Rough figures, taken from calculations and perturbed at random

{"formula": "monoclinic hafnium oxide", "case": "Lu–Zr defect pair (Lu_Hf–Zr_Hf)", "xc": "approximate DFT-HSE06", "binding energy of the complex (isolated defects minus complex) for neutral pair from neutral constituents [eV]": -0.17}
{"formula": "4H-SiC", "sg": "P63mc", "case": "Ge on Si's site next to a vacancy of C", "xc": "approximate DFT-HSE06", "binding energy of the complex (isolated defects minus complex) for (Ge_Si-V_C)^+2 formed from Ge_Si^0 + V_C^+2 [eV]": 0.3}